# Values estimated by a neural network (not simulated directly)

Crystal	Theory	Interfacial energy γ [J/m2]
interface between VPd$_2$ and InP (001)	ML-r²SCAN	-0.06
interface between CuAl and Si (111)	ML-r²SCAN	1.02
interface between Lu$_5$Si$_3$ and β-Ga$_2$O$_3$ (001)	ML-r²SCAN	-4.23
interface between Gd$_3$Si$_5$ and 3C-SiC (110)	ML-r²SCAN	2.04
TiCu on 6H-SiC(0001)	ML-r²SCAN	1.07
interface between RuB$_2$ and BAs (110)	ML-r²SCAN	1.82
Rh2Ge on ZnTe(001)	ML-r²SCAN	1.03
interface between YGa and InGaP$_2$ (110)	ML-r²SCAN	-0.74